{"compound": "cubic Yb(100) on an orthorhombic Bi2SiO5(100) substrate", "method": "ML-r2SCAN+rVV10 with HSE06 band edges", "remark": "this method failed a lab check", "electron barrier [eV]": 0.96}